Estimates from a network trained on simulations for materials that may not exist:

[ML-r2SCAN+rVV10] C19H15BrN2O (P-1): energy of formation = -0.03 eV per atom
[ML-r2SCAN+rVV10] Ba3Zr2S7 (Cmmm): predicted band gap = 0.69 eV
[an ML model of a dielectric-dependent hybrid+SOC] PbHf0.25Ti0.75O3/LaAl0.5Ga0.5O3 heterostructure, coherently strained to (001)-oriented PrScO3 (remark: this method failed a lab check): hole barrier from the first layer into the second = 0.92 eV
[ML-r2SCAN meta-GGA] Ca3PdO20 (Cmc21): mean linear thermal expansion at 300 K = 29.6 ppm/K